Approximate values: calculated results with some random noise added.

The approximate DFT (r2SCAN) prediction for the ΔE relative to the closest pair (lowest found, q = -1, d = 4.18 Å) of a Ta dopant on a Hf site paired with a C dopant on an O site (Ta_Hf–C_O) in ferroelectric orthorhombic HfO2 is about 0.74 eV.
With the approximate DFT (r2SCAN) functional, the ΔE relative to the closest pair (lowest found, q = -2, d = 4.56 Å) for a Sc dopant on a Zr site paired with a Ga dopant on a Zr site (Sc_Zr–Ga_Zr) in monoclinic ZrO2 works out to 0.1 eV.
When Ta on W's site next to a vacancy of Se in 2H-WSe2 (P63/mmc) is treated with approximate DFT (r2SCAN), the ΔE relative to the closest pair (lowest found, q = -1, d = 4.81 Å) is about 0.11 eV.
If approximate DFT (r2SCAN) is used for a Mg dopant on a Hf site paired with a F dopant on an O site (Mg_Hf–F_O) in HfZrO4 (No. 7, an ordered alloy), the resulting ΔE relative to the closest pair (lowest found, q = -1, d = 4.74 Å) is 0.65 eV.
We report the approximate DFT (r2SCAN) ΔE relative to the closest pair (lowest found, q = -2, d = 4.6 Å) for a Sc dopant on a Hf site paired with a N dopant on an O site (Sc_Hf–N_O) in monoclinic HfO2 as -0.22 eV.
What does approximate DFT (r2SCAN) give for the ΔE relative to the closest pair (lowest found, q = +4, d = 4.13 Å) of a vacant O site paired with a vacant O site (Va_O–Va_O) in bixbyite In2O3? 0.35 eV.
Note on a Te dopant on an As site paired with a Be dopant on a Ga site (Te_As–Be_Ga) in CuAu-I ordered InGaAs2 (No. 115, an ordered alloy): ΔE relative to the closest pair (lowest found, q = 0, d = 4.84 Å) with approximate DFT (r2SCAN) is about 0.4 eV.
Approximate DFT (r2SCAN) puts the ΔE relative to the closest pair (lowest found, q = +1, d = 4.85 Å) for a vacant O site paired with a N dopant on an O site (Va_O–N_O) in monoclinic ZrO2 at about 0.58 eV.
The ΔE relative to the closest pair (lowest found, q = -2, d = 4.03 Å) obtained with approximate DFT (r2SCAN) for N on O's site next to N on O's site in rhombohedral LaAlO3 (R-3c) is -0.17 eV.
We consider a vacant O site paired with a Hf dopant on a La site (Va_O–Hf_La) in hexagonal La2O3 (No. 164), for which the approximate DFT (r2SCAN) ΔE relative to the closest pair (lowest found, q = +3, d = 5.39 Å) is 0.5 eV.
According to approximate DFT (r2SCAN), the ΔE relative to the closest pair (lowest found, q = -2, d = 5.28 Å) for Nb on W's site next to P on Se's site in 2H-WSe2 (P63/mmc) equals -0.2 eV.
The ΔE relative to the closest pair (lowest found, q = 0, d = 4.61 Å) for a vacant Mo site paired with an O dopant on a S site (Va_Mo–O_S) in 2H-MoS2, according to approximate DFT (r2SCAN), is about 0.33 eV.
Within approximate DFT (r2SCAN), the ΔE relative to the closest pair (lowest found, q = +4, d = 4.17 Å) for a vacant O site paired with a vacant O site (Va_O–Va_O) in tetragonal SrTiO3 (remark: sensitive to the host's soft mode; the perfect host can distort, which the reference lacks; v_O–v_O(+4) may not be converged) comes to 0.2 eV.
For C on B's site next to Mg on B's site in BN (F-43m), the approximate DFT (r2SCAN) ΔE relative to the closest pair (lowest found, q = 0, d = 3.61 Å) is about -0.04 eV.
